The numbers that follow are not calculations or measurements: all are machine-learned estimates of what the specified method would give. Some random noise has been added.

For a system consisting of Si-site W neighboring Ge-site Pd (W(Si)–Pd(Ge)) in zinc-blende Si0.5Ge0.5 (alloy with ordered site occupancy), the estimated HSE06 pairing energy for neutral defects (positive if bound) is about 0.5 eV.
In estimated HSE06, the binding energy E_b for neutral defects (positive means attraction) associated with a complex of barium at the silicon position and a nitrogen interstitial defect (Ba_Si–Nᵢ) in zinc-blende Si₀.₅Ge₀.₅ (ordered alloy phase) is about 1.5 eV.
For As on Ge's site next to Pd on Ge's site in diamond-cubic Ge (Fd-3m), the binding energy (positive if they attract) (between neutral defects) at the estimated HSE06 level of theory is about 1.1 eV.
This section concerns the B-Zn pair (B_i–Zn_i) in Ge, whose Eb for neutral defects (> 0 is attractive) in estimated HSE06 is about 1.9 eV.
Density functional theory with estimated HSE06 puts the binding energy for neutral pair from neutral constituents (> 0 is attractive) for the Cl interstitial paired with substitutional Sc (Cl$_\text{i}$–Sc$_\text{Si}$) in diamond cubic elemental silicon at 2.1 eV.
Question: For the Ta_Ge–Pt_Ge center in zinc-blende SiGe (ordered arrangement of the alloy atoms), what is the binding energy (positive if they attract) (between neutral defects) in estimated HSE06? Answer: 1.5 eV.
Modelling Mn_i-Cd_Si in Si with estimated HSE06, one finds that the pair binding energy (neutral defects, positive if bound) is 2.2 eV.
Applied to Ca on Si's site next to Pt on Si's site in diamond cubic Si (Fd-3m), estimated HSE06 gives the binding energy (positive if they attract) (between neutral defects) as about 1.45 eV.
Density functional theory with estimated HSE06 puts the pair binding energy (neutral pair from neutral constituents, energy cost of separating the pair) for Nb in an interstitial position complexed with Ni in an interstitial position in zinc-blende Si0.5Ge0.5 (F-43m, compositionally ordered alloy) at 1.3 eV.
Next is interstitial Mn bound to the PV cluster in diamond-cubic Ge (Fd-3m), where estimated HSE06 puts the capture energy (drop in energy on adding one neutral interstitial to the neutral cluster) at 4.0 eV.
The entry for the defect in silicon-I made by adding interstitial Ta to a monovacancy with three Bi substituted in its first shell records the estimated HSE06 sequential binding energy (energy with which the preformed neutral cluster holds one further neutral interstitial) as 1.3 eV.
At the estimated HSE06 level, the binding energy (positive if they attract) (between neutral defects) for the ($\mathrm{In_{Si}}$ + $\mathrm{Li_{i}}$) complex in zinc-blende Si$_{0.5}$Ge$_{0.5}$ (No. 216, ordered alloy phase) is 1.4 eV.
For the binding energy (positive if they attract) (between neutral defects) for the Pd_i–Zn_Ge center in diamond-cubic Ge (#227), the estimated HSE06 value is 1.13 eV.
At the estimated HSE06 level, the pair binding energy for neutral pair from neutral constituents (energy cost of separating the pair) for a defect pair of Sn at a substitutional site and the Cu interstitial in elemental silicon is 0.1 eV.
[estimated HSE06] The vacancy-dopant cluster binding energy (amount by which the neutral cluster lies below all its isolated neutral parts) for a single C2N2V defect in silicon is 6.1 eV.
With the estimated HSE06 functional, the binding energy of the added interstitial for an extra Zn atom between lattice sites bound to a vacancy whose nearest neighbours include two Mg in diamond-cubic Ge (Fd-3m) (remark: all defects neutral) works out to 2.61 eV.
